Estimated by a model fitted to DFT

hexagonal ZrB2 (11-20) on top of rhombohedral perovskite PrAlO3 (01-12) by surrogate r2SCAN+rVV10 (remark: this method failed a lab check: work of separation) => ideal work of separation (W_sep) 2.1 J/m^2
bcc Cs (110) on top of rhombohedral KErS2 (10-14) by surrogate r2SCAN+rVV10 (remark: this method failed a lab check: work of separation) => ideal work of separation (W_sep) 0.6 J/m^2
tetragonal BaHfN2 (001) on top of tetragonal AlInAs2 (112) [zincblende (110)] by surrogate r2SCAN+rVV10 => ideal work of separation (W_sep) 0.6 J/m^2
orthorhombic Nb2B3 (010) on top of cubic La2O3 (110) by surrogate r2SCAN+rVV10 (remark: this method failed a lab check: work of separation) => ideal work of separation (W_sep) 1.5 J/m^2
Sc(0001) on Al-ended AlB2(0001) (aluminium diboride structure) by surrogate r2SCAN+rVV10 (remark: this method has passed no lab check, and failed one on pairs that react) => separation work 3.1 J/m^2
P4/nmm SrTiN2(001) on Pm-3m SrTiO3(100) by surrogate r2SCAN+rVV10 => ideal work of separation (W_sep) 3.2 J/m^2
cubic AuZn (110) on top of cubic Pd16S7 (110) by surrogate r2SCAN+rVV10 => ideal work of separation (W_sep) 2.7 J/m^2
trigonal HfS2 (0001) on top of orthorhombic K2Se3 (110) by surrogate r2SCAN+rVV10 => ideal work of separation (W_sep) 0.3 J/m^2
Al3Sc (111)–Ti-terminated PbTiO3 (100) (tetragonal perovskite structure) interface by surrogate r2SCAN+rVV10 (remark: this method failed a lab check: a work of adhesion's change between two substrates) => separation work 1.5 J/m^2
La (111)–MoSi2 (001) (molybdenum disilicide structure) interface by surrogate r2SCAN+rVV10 (remark: this method has passed no lab check, and failed one on pairs that react) => separation work 3.3 J/m^2
R-3m NaErS2(10-14) on P42/mmc PtS(101) by surrogate r2SCAN+rVV10 => ideal work of separation (W_sep) 0.8 J/m^2
cubic MgAu (100) on top of cubic LaSn3 (100) by surrogate r2SCAN+rVV10 => ideal work of separation (W_sep) 2.1 J/m^2